Machine-learning estimates for real and hypothetical materials (not calculations).

Rb2Sn4SI8 (space group I4/m) was studied in ML-HSEsol, where its static dielectric constant equals 22.8. In0.5Ga0.5P/Al0.125Ga0.875As0.625Sb0.375 on In0.82Al0.18As(001) was studied in ML-HSE06 with spin–orbit coupling (remark: this method failed a lab check), where its conduction band offset E_c(Al0.125Ga0.875As0.625Sb0.375) − E_c(In0.5Ga0.5P) equals -0.03 eV. Within ML-r²SCAN, Ni alloyed with Br (T = 600 K) is found to have a Gibbs free energy of grain boundary segregation of -1.27 eV. A (011)-oriented surface of SrSn2O4 (space group Imma) (from the bulk band edges) was studied in ML-r²SCAN, where its ionization potential equals 3.30 eV. melt-quenched amorphous Ga8Te92 was studied in ML-r2SCAN with HSE06's shift (remark: a learned potential made the glass; this method failed a lab check), where its estimated Tauc optical gap equals 0.53 eV. Within ML-HSE06 with spin–orbit coupling, In0.125Al0.875As0.8125P0.1875/In0.1875Al0.0625Ga0.75As0.625P0.375 on GaAs(001) (remark: this method failed a lab check) is found to have a valence band offset E_v(In0.125Al0.875As0.8125P0.1875) − E_v(In0.1875Al0.0625Ga0.75As0.625P0.375) of -0.36 eV. TbAlNi15As2 (space group Cm) was studied in ML-HSE (remark: 4f levels left out), where its estimated bandgap equals 0.00 eV. Se as a dilute alloying solute in Zr (zirconium) (space group P6/mmm) was studied in ML-r²SCAN, where its ΔH_sol (elemental solute reference) equals -1.29 eV. orthorhombic Na2PtO2(001) deposited on cubic carbon(100) was studied in ML-r2SCAN+rVV10 with HSE06 band edges, where its valence band offset E_v(Na2PtO2) − E_v(C) equals 0.76 eV. The tungsten–vanadium anti-site defect pair in V6Mo13W13 (space group P4mm) (charge: 0) was studied in ML-r²SCAN, where its energy required to interchange two atoms on nearby lattice sites equals -0.03 eV. Within ML-r2SCAN+D3, melt-quenched amorphous As33Sb9Se58 (remark: a learned potential made the glass) is found to have an estimated E_gap (excl. tail states) of 1.63 eV. orthorhombic magnesium germanium nitride (010) deposited on mullite-type Bi2Al4O9(001) was studied in ML-r2SCAN+rVV10 with HSE06 band edges, where its valence band offset E_v(MgGeN2) − E_v(Bi2Al4O9) equals 0.56 eV. a film of aluminum(001) on SnO2-terminated barium stannate (001) was studied in ML-r2SCAN+rVV10 (remark: this method failed a lab check), where its work of separation equals 2.07 J/m2. P63/mmc Hf(0001) on F-43m ScPtSb(110) was studied in ML-r2SCAN+rVV10 with HSE06 band edges (remark: this method failed a lab check), where its electron injection barrier equals 0.73 eV. Within ML-RPBE, a (211)-oriented surface of HfAuSn2 (space group Fm-3m) is found to have a RPBE adsorption energy of N of -0.73 eV. Within ML-r2SCAN+rVV10, Rb2Mn5Fe2Mo4O24 (space group P1) is found to have an effective mass (holes) of 9.9 m_0.